Predictions of a model fitted to DFT for real and hypothetical materials:

[ML-DFT-r2SCAN] LiCaAsO4 (Pnma), (100) surface, from the bulk band edges: IP = 5.53 eV
[ML-DFT-HSE06] Ru2ZrSi (Fm-3m), (110) surface, from the bulk band edges: IP = 3.72 eV
[ML-DFT-r2SCAN] BaMn2Sb2 (I4/mmm), (101)-oriented surface, from the bulk band edges: IP = 4.27 eV
[ML-DFT-r2SCAN] Ca2O4Zr (Pbam), (110)-oriented surface, from the bulk band edges: IP = 4.31 eV
[ML-r2SCAN+rVV10] CaAgScSe3 (P21/m), (100) surface, from the bulk band edges: IP = 4.82 eV
[ML-DFT-HSE06] CdMg40N32Zn7 (Imm2), (001)-oriented surface, from the bulk band edges: IP = 3.78 eV
[ML-DFT-HSE06] CeHN (P6/m), (11-20)-oriented surface, from the bulk band edges: IP = 4.20 eV
[ML-DFT-HSE06] C2H2F3KO4S (P21/c), (011)-oriented surface, from the bulk band edges: IP = 8.24 eV
[ML-DFT-HSE06] I4Rb (P21/c), (102)-oriented surface, from the bulk band edges: IP = 6.26 eV
[ML-DFT-r2SCAN] BCuO2 (P21), (10-1)-oriented surface, from the bulk band edges: IP = 5.16 eV
[ML-DFT-HSE06] NaNbO3 (Pnma), (210)-oriented surface, from the bulk band edges: IP = 7.81 eV
[ML-DFT-r2SCAN] SrLa2O4 (Pnma), (001) surface, from the bulk band edges: IP = 5.24 eV
[ML-DFT-HSE06] FO7Ta3 (Cmm2), (110)-oriented surface, from the bulk band edges: IP = 8.66 eV
[ML-DFT-r2SCAN] C6F12O12S2Te (C2/c), (11-1)-oriented surface, from the bulk band edges: IP = 8.42 eV
[ML-DFT-r2SCAN] Sr3CaMg6O10 (Pmn21), (010) surface, from the bulk band edges: IP = 5.01 eV
[ML-DFT-HSE06] BaBrHO (Pnma), (101)-oriented surface, from the bulk band edges: IP = 6.98 eV
[ML-DFT-r2SCAN] Mg2N3V (Cmc21), (100)-oriented surface, from the bulk band edges: IP = 4.33 eV
[ML-DFT-HSE06] Ba5FSb3 (I4/mcm), (112)-oriented surface, from the bulk band edges: IP = 2.34 eV
[ML-DFT-HSE06] Li2Ti6O13 (C2/m), (110) surface, from the bulk band edges: IP = 8.04 eV
[ML-DFT-HSE06] F6GaNiSr (P312), (11-20)-oriented surface, from the bulk band edges: IP = 6.68 eV
[ML-DFT-HSE06] C11H15CuN3O5 (P-1), (10-1) surface, from the bulk band edges: IP = 6.40 eV
[ML-DFT-r2SCAN] O3ZnZr (C222), (021)-oriented surface, from the bulk band edges: IP = 6.90 eV
[ML-r2SCAN+rVV10] CuSbTe2 (R-3m), (0001)-oriented surface, from the bulk band edges: IP = 4.50 eV
[ML-DFT-HSE06] Bi2Ge2Te5 (R3m), (0001)-oriented surface, from the bulk band edges: IP = 4.93 eV